Approximate values: calculated results with some random noise added.

[approximate r²SCAN+rVV10 with HSE06 band edges] The Schottky barrier to the conduction band for TiN(001) on top of SrF2(111) is 1.6 eV.
With exchange and correlation described by approximate r²SCAN+rVV10 with HSE06 band edges, the Schottky barrier to the valence band for monolayer ZrS3 on Ag(110) (remark: this method failed a lab check: a barrier's change between two contacts, against spectra) is 1.9 eV.
In approximate HSE06, the E_seg (relative to bulk InP) associated with a substitutional C impurity (As or P site) at the In0.5Al0.5As/InP(001) interface (1.43×10¹⁴ per cm²) is -0.34 eV.
The segregation energy at the most favorable site that approximate r2SCAN assigns to the Ir(Si) alloy at 550 K is -1.71 eV.
For the (2+/+) charge transition level above the VBM of C on B's site next to interstitial H in BN (F-43m), approximate r2SCAN yields 0.91 eV.
This section concerns Ir(111) on top of CeO2(111) (remark: this method failed a lab check: a work of adhesion's change between two substrates), whose interface separation energy in approximate r²SCAN+rVV10 is 1.58 J/m^2.
Approximate HSE06 predicts the (+/0) charge transition level below the CBM for a missing germanium atom paired with hydrogen in an interstitial position (v_Ge–H_i) in zinc-blende SiGe (an ordered alloy) (remark: v_Ge–H_i(+1) can rearrange into a lower defect; v_Ge–H_i(0) can rearrange into a lower defect; at or just beyond a band edge in HSE06) to be 0.98 eV.
[approximate HSE06] The complex binding energy for (As_N–C_Ga)^5+ from As_N^+ + C_Ga^2+ + 2 h⁺ (energy released on pairing) for arsenic incorporated on the nitrogen sublattice paired with carbon incorporated on the gallium sublattice (As_N–C_Ga) in GaN (remark: As_N–C_Ga(+5) may not be converged; As_N–C_Ga can rearrange into a lower defect) is 1.9 eV.
As for a B13C2(01-15) contact to MgO(100) (remark: this method failed a lab check: a barrier's change between two metals on one substrate), the Schottky barrier to the valence band with approximate r²SCAN+rVV10 with HSE06 band edges comes out at about 4.24 eV.
For Al on Zn's site next to Si on Zn's site in wurtzite ZnO (P63mc), the approximate r2SCAN complex binding energy for (Al_Zn–Si_Zn)^3+ from Al_Zn^+ + Si_Zn^2+ (energy released on pairing) is -1.24 eV.
